Machine-learned estimates follow: all values approximate what the named method would give, and none is a calculation or measurement. Some random noise has been added.

For reference, the ML-HSE06 incremental binding energy (separate cluster and interstitial minus the combined complex, all neutral) for a monovacancy with two Al substituted in its first shell in silicon after capturing the H interstitial is 2.0 eV.
We consider interstitial H held at a complex of one vacancy and one C on adjoining lattice sites in Ge (Fd-3m), for which the ML-HSE06 interstitial binding energy (relative to the existing neutral cluster and a distant neutral interstitial, positive if bound) is 3.1 eV.
Property: best-site segregation energy; system: an interface between amorphous Dy0.6Hf0.4O1.7 and SiGe3(001) containing a single Mo interstitial (remark: an idealized interface; a learned potential made the glass); ML-r2SCAN value: -1.7 eV.
ML-r2SCAN puts the relaxed work of separation (cost per unit area of detaching the film, with the impurity on the more favourable face) for the interface between TiN(001) and SrF2(110) (fluorite structure) containing an amount of S equivalent to 0.41 ML (remark: not checked against measurements) at 0.4 J/m².
Going by ML-HSE06, the total association energy (energy released when the vacancy and all dopants come together, all species neutral) for a single Sb2Bi2V defect in Si should be 6.8 eV.
At the ML-HSE06 level, the neutral-pair binding energy for the Ag_Ga substitutional defect adjacent to a single vanadium atom replacing Ga in Ga2O3 (C2/m) is 3.53 eV.
Entry for the Zn interstitial adjacent to an extra Na atom between lattice sites in zinc-blende AlAs (remark: all defects neutral): ML-HSE06 defect-pair binding energy = 0.9 eV.
